Task: estimate the ML-r2SCAN meta-GGA result for AlFe4Ni7 (I422).
Answer: G-modulus 81 GPa

Q: What does ML-r²SCAN+rVV10 give for triclinic Sr₃Ca₃Y₄U₂N₁₂ (No. 2)?
A: The bulk modulus B_0 is 123 GPa.

Q: What does ML-HSE06 hybrid DFT give for FrErO2 (P63/mmc) (remark: 4f levels left out)?
A: The predicted bandgap is 4.01 eV.

Q: What does ML-r²SCANh give for orthorhombic ordered Mg₀.₆Hg₀.₄Se (No. 44)?
A: The predicted bandgap is 1.71 eV.

Q: What does ML-r2SCAN meta-GGA give for Co3Ni4 (Cmcm)?
A: The intrinsic resistivity at 300 K is 2.61 uOhm cm.

Q: What does ML-HSE06 hybrid DFT give for trigonal KTi₃Sn₂O(PO₄)₆ (No. 163)?
A: The predicted bandgap is 0.09 eV.

Q: What does ML-r2SCAN meta-GGA give for hexagonal Nb₄GaMgC₂ (No. 187)?
A: The G-modulus is 96 GPa.

Q: What does ML-r2SCAN meta-GGA give for the Ti₂Pd/BAs(001) contact?
A: The interfacial energy σ is 0.46 J m⁻².

Task: estimate the ML-r²SCAN with HSE06 band edges result for S vacancy in BeS (R3m) (remark: further charges may be stable).
Answer: donor level (0/+) above E_v 2.31 eV

Q: What does ML-r²SCAN with HSE06's shift give for melt-quenched amorphous Si₀.₇₂B₀.₂₂Zr₀.₀₆O₁.₅₁₉N₀.₂₄₇ (remark: a learned potential made the glass; this method failed a lab check)?
A: The predicted optical band gap (Tauc) is 5.24 eV.

Task: estimate the ML-r2SCAN meta-GGA result for a (011̄4)-oriented surface of trigonal Ti₆Al₂N (No. 164).
Answer: work function φ 4.04 eV

Q: What does ML-r2SCAN meta-GGA give for a (110)-oriented surface of monoclinic SnMo₂O₈ (No. 15) (from the bulk band edges)?
A: The ionization potential is 9.78 eV.

Task: estimate the ML-r2SCAN meta-GGA result for tetragonal Y₂RhIn₆Sn₂ (No. 123).
Answer: predicted bandgap 0.00 eV

Task: estimate the ML-PBE0 result for a Ge_Si center in trigonal SiO₂ (No. 154) (remark: further charges may be stable).
Answer: acceptor level (−/0) above E_v 7.53 eV

Q: What does ML-r²SCAN+rVV10 give for a (111)-oriented surface of monoclinic Ca₂LuO₂(AsO₄) (No. 15)?
A: The surface energy σ is 1.10 J m⁻².

Task: estimate the ML-r²SCAN with HSE06 band edges result for ScB2 on Si(001), with segregated W (remark: this method failed a lab check).
Answer: φ_Bn 0.32 eV